# A fitted model's guesses for real and hypothetical materials (not simulated directly)

crystal	symmetry	case	theory	remark	result
ordered In0.5Al0.5N	P-4m2, #115	N(Al) defect	ML-DFT-HSE06	further charges may be stable	E(+/0) - E_VBM 1.65 eV
Cs2Ga2As2O	C2/m, #12	at T = 300 K	ML-r²SCAN+rVV10	-	κ_lat without phonon-isotope scattering 2.46 W/m·K
Mg2CdZnS4	I-42m	Se on Cd's site, in the growth that favours it most	ML-r²SCAN with HSE06 band edges	further charges may be stable	midgap formation energy 1.82 eV
LiLa2Se3	P-3m1, #164	(0001) face	ML-RPBE	-	E_ads of OH (RPBE) -0.44 eV
In3AlO6	R-3	interstitial O	ML-DFT-HSE06	further charges may be stable	E(+/0) - E_VBM 0.89 eV
CsRb5VCBr11	P-1, #2	-	ML-DFT-HSE06	-	predicted electronic band gap 2.28 eV
La2Sn5 on InGaP2(001)	-	-	ML-r²SCAN with HSE06 band edges	this method failed a lab check	Schottky barrier height for electrons 0.66 eV
Nb(110) on LiTaO3(10−10) (lithium niobate structure)	-	-	ML-r²SCAN+rVV10 with HSE06 band edges	-	Schottky barrier height for electrons 0.84 eV
Zr5NiSb3	P6_3/mcm, #193	-	ML-DFT-r2SCAN	-	heat of formation -0.79 eV atom⁻¹
GdMgScO4	Pnma, #62	at T = 300 K	ML-DFT-r2SCAN	-	κ_lat without phonon-isotope scattering 4.2 W/m·K
glassy Al0.39Hf0.27Si0.17Nb0.17O1.89	-	-	ML-r²SCAN+rVV10	a learned potential made the glass	formation energy -3.23 eV atom⁻¹
UTl3Cu6Se3	R3	-	ML-DFT-PBEsol	-	electron-phonon resistivity at 300 K 89 μΩ cm
Im-3m Mo(100) on P63mc GaN(10-10), fit 3	-	-	ML-r²SCAN+rVV10 with HSE06 band edges	this method failed a lab check	Schottky barrier height for electrons 1.03 eV
Cs2Rb6CrAg3F12	C2/c, #15	-	ML-r²SCAN+rVV10	-	incompressibility 35.3 GPa
IrNi3	Pm-3m, #221	-	ML-DFT-PBEsol	-	electron-phonon resistivity at 300 K 8.5 μΩ cm
WGeO5	C2/c, #15	(001) face, from the bulk band edges	ML-DFT-r2SCAN	-	ionization potential (IP) 8.90 eV
monoclinic ZrSe3(001)/SiC(110) [F-43m] stack	-	-	ML-r²SCAN+rVV10 with HSE06 band edges	-	valence-band offset (ZrSe3 minus SiC) 0.74 eV
BaSr2Ta2Si3O14	P-1, #2	-	ML-DFT-PBEsol	-	incompressibility 88 GPa
Pnma BaCl2(001) on P63/mmc Sc2O2S(0001)	-	-	ML-r²SCAN+rVV10 with HSE06 band edges	-	valence-band offset (BaCl2 minus Sc2O2S) -1.71 eV
Cu2CdSiTe2Se2	Fmm2, #42	Nb(Si) defect	ML-DFT-HSE06	further charges may be stable	E(+/0) - E_VBM 0.38 eV
TiP on InGaP2(001)	-	-	ML-DFT-r2SCAN	-	interface energy per unit area 1.00 J m⁻²
Ti2N(101)/Os(0001) interface	-	-	ML-r²SCAN+rVV10	this method failed a lab check	work of interfacial separation per unit area 3.99 J m⁻²
MnCo3GaAl	P3m1, #156	-	ML-DFT-r2SCAN	-	heat of formation -0.32 eV atom⁻¹
Mg4Ti3GeO12	Cc, #9	-	ML-DFT-r2SCAN	-	effective mass of holes 4.9 m0